Task: estimate the ML-r²SCAN result for amorphous 23.7Al<sub>2</sub>O<sub>3</sub>–38.2HfO<sub>2</sub>–30.3ZrO<sub>2</sub>–7.9Sc<sub>2</sub>O<sub>3</sub> (mol%) (remark: a learned potential made the glass).
Answer: static dielectric constant 16.7

Task: estimate the ML-r²SCAN result for amorphous 42.2Al<sub>2</sub>O<sub>3</sub>–51.9HfO<sub>2</sub>–5.9Y<sub>2</sub>O<sub>3</sub> (mol%) (remark: a learned potential made the glass).
Answer: static dielectric constant 13.2

Q: What does ML-r²SCAN give for amorphous Zr<sub>12</sub>Se<sub>61</sub>Te<sub>27</sub> (remark: a learned potential made the glass)?
A: The static dielectric constant is 19.5.

Q: What does ML-r²SCAN give for amorphous Ga41Zn33Mg26 oxide (remark: a learned potential made the glass)?
A: The static dielectric constant is 11.3.